Approximate values: calculated results with some random noise added.

The approximate r2SCAN meta-GGA data give the charge-state transition level (+/−) referenced to the VBM for the complex formed by a phosphorus substitutional on silicon and a zirconium substitutional on silicon in α-quartz SiO2 (P3221) (remark: the host may rearrange around P_Si–Zr_Si(-1)) as about 4.8 eV.
Here the pair binding energy (> 0 is attractive) for F_O^{+} + Y_Zr^{0} → (F_O–Y_Zr)^{+} for the complex formed by a fluorine substitutional on oxygen and an yttrium substitutional on zirconium in ZrHfO4 (Pc, an ordered alloy) is given by approximate HSE06 hybrid DFT as about -0.02 eV.
With approximate r2SCAN meta-GGA, the migration barrier for 3D diffusion for Cr_i diffusion in 3C-SiC (1+ charge state, unpaired electrons: 5) is 3.34 eV.
The short answer is that the approximate r2SCAN meta-GGA single-vacancy formation energy for Sn migration by the vacancy mechanism in Ag (Fm-3m, fcc, on Ag's site, paired with a vacancy of Ag) is 0.8 eV.
